Compound & Symmetry & Theory & Shear modulus [GPa] \\
\hline
La$_{3}$Al$_{2}$In$_{2}$BiO$_{12}$ & P$\bar{1}$ & ML-r2SCAN+U & 84 \\
Sr3CaCo2O8 & P-3m1 & ML-r2SCAN+U & 38.1 \\